Be3Bi2P4 in P1 by ML-r2SCAN+rVV10 → states at the Fermi level 0.0487 per eV per atom
Ba2Pd3Si in #25 by ML-r²SCAN → states at the Fermi level 0.484 per eV per atom
W2Cu3Ga8 in #220 by ML-r²SCAN → states at the Fermi level 0.240 per eV per atom
V12Mg3Rh8 in #193 by ML-r²SCAN → states at the Fermi level 0.690 per eV per atom
Y2ZnFe8Ni8Ge2 in #12 by ML-r²SCAN → states at the Fermi level 0.619 per eV per atom
CaScTi2 in #148 by ML-r²SCAN → states at the Fermi level 0.80 per eV per atom
Ba3MgPt3 in #63 by ML-r²SCAN → states at the Fermi level 0.490 per eV per atom
Ni5PdPt4 in P4/mmm by ML-r²SCAN → states at the Fermi level 1.03 per eV per atom
Si4W3Re in #47 by ML-r²SCAN → states at the Fermi level 0.466 per eV per atom
Sr3Pd2Ag4 in #12 by ML-r²SCAN → states at the Fermi level 0.334 per eV per atom
Ca5Pt2 in C2/c by ML-r²SCAN → states at the Fermi level 0.515 per eV per atom
Ti8MoP2 in #12 by ML-r²SCAN → states at the Fermi level 0.77 per eV per atom
Ni19C12 in #5 by ML-r²SCAN → states at the Fermi level 0.470 per eV per atom
Ca3Zn2Bi3 in Cmcm by ML-r2SCAN+rVV10 → states at the Fermi level 0.245 per eV per atom
BaSrIn6 in #187 by ML-r²SCAN → states at the Fermi level 0.521 per eV per atom
La3VO2 in Fddd by ML-r²SCAN → states at the Fermi level 0.445 per eV per atom
Hf2Co2Al in #65 by ML-r²SCAN → states at the Fermi level 0.490 per eV per atom
Th10Ga3Bi3 in P-62m by ML-r²SCAN → states at the Fermi level 0.80 per eV per atom
La2YBiC in #123 by ML-r²SCAN → states at the Fermi level 0.712 per eV per atom
Mn3Fe8Si5 in #221 by ML-r²SCAN → states at the Fermi level 0.438 per eV per atom
Ti16Mn7FeMo8 in P6/mmm by ML-r²SCAN → states at the Fermi level 0.87 per eV per atom
La3CeMg15Ir3 in #164 by ML-r²SCAN → states at the Fermi level 0.608 per eV per atom
La2IrCrC in P4/mmm by ML-r²SCAN → states at the Fermi level 0.397 per eV per atom
La3OsCl3 in #214 by ML-r2SCAN+rVV10 → states at the Fermi level 0.417 per eV per atom
LaGa5Ni8Ir4 in #123 by ML-r²SCAN → states at the Fermi level 0.583 per eV per atom
La2Mg3Sc4Ga6Ag4 in I23 by ML-r²SCAN → states at the Fermi level 0.419 per eV per atom
YRh2Ga2B in #123 by ML-r²SCAN → states at the Fermi level 0.455 per eV per atom
ScTa2Ga in #123 by ML-r²SCAN → states at the Fermi level 0.72 per eV per atom
Ca2Mg4Cu3 in #64 by ML-r²SCAN → states at the Fermi level 0.441 per eV per atom
HfPdGa in #189 by ML-r²SCAN → states at the Fermi level 0.275 per eV per atom
TlNi3Se3 in #148 by ML-r²SCAN → states at the Fermi level 0.487 per eV per atom
Al7CuRu2W6 in #74 by ML-r²SCAN → states at the Fermi level 0.461 per eV per atom